Machine-learning estimates, not calculations

With ML-HSE06, we obtain for the B_Ge-Si_Ge pair in quartz-type GeO2 a binding energy (Fermi level at the host's own trapped hole's level) of 0.21 eV.
With surrogate HSE06, we obtain for the B_Ga-O_i pair in β-Ga2O3 a binding energy at E_F = the conduction band's bottom of 0.63 eV.